About these data: all values are estimated by a machine-learned model of the named method and are neither calculated nor measured. Some random noise has been added.

Evaluating the binding energy (positive = bound) for neutral pair from neutral constituents for oxygen-site selenium complexed with oxygen-site bromine in wurtzite BeO (P6_3mc, no. 186) with surrogate HSE06 gives -0.9 eV.
The surrogate HSE06 complex binding energy (positive = bound) for neutral defects for Cl on Te's site next to interstitial B in zinc-blende CdTe (F-43m) is 1.3 eV.
If surrogate HSE06 is used for a pair made of a substitutional Cl impurity and Pd at an interstitial site (Cl_C–Pd_i) in cubic diamond (C), the resulting association energy for neutral pair from neutral constituents (positive if bound) is 2.64 eV.
With surrogate HSE06, the binding energy (positive if they attract) (between neutral defects) for Pd on Ga's site next to interstitial Ta in CuAu-I ordered InGaAs2 (P-4m2, an ordered alloy) is about 2.0 eV.
Note that the surrogate HSE06 binding energy (positive if they attract) (between neutral defects) for the complex formed by a P-for-In substitution and a Nb interstitial in bixbyite In₂O₃ (Ia3̄) is 2.23 eV.
The surrogate HSE06 functional places the E_b (positive = bound) for neutral defects for Te on O's site next to interstitial S in cubic Sc2O3 (Ia-3) at about 1.8 eV.
The pairing energy (energy released on pairing) for neutral pair from neutral constituents that surrogate HSE06 assigns to the Zn–N complex (Zn_Si–N_i) in zircon-type ZrSiO4 is 3.5 eV.
